The ML-estimated static permittivity of Bi₂Ta₆Ba₃O₂₁ has a value of 360.
YbK₂PS₄ datasheet
ML-estimated energy gap (typ.): 2.67 eV